Rough figures, taken from calculations and perturbed at random

Compound & Symmetry & System & Method & Remark & Result \\
\hline
monoclinic HfO2 & P21/c & Lu substituting for Hf and Mg on the Hf sublattice side by side & approximate HSE06 & the host may rearrange around Lu_Hf–Mg_Hf(-1) & transition level above valence band (-1/-3) 1.17 eV \\
m-ZrO2 & - & Al on Zr's site next to Si on Zr's site & approximate HSE06 & the host may rearrange around Al_Zr–Si_Zr(+1) & association energy for Al_Zr(0) + Si_Zr(+1) → Al_Zr–Si_Zr(+1) 1.03 eV \\
HfZrO4 & Pc & Si on Hf's site next to a vacancy of O, an ordered alloy & approximate HSE06 & - & binding energy (positive if they attract) (between neutral defects) 0.32 eV \\
SiC & F-43m & vacancy-mediated Sb diffusion, 3C, on Si's site, paired with a vacancy of Si, charge 0, unpaired electrons: 1 & approximate HSE06 & - & migration barrier (in all three dimensions) 5.29 eV \\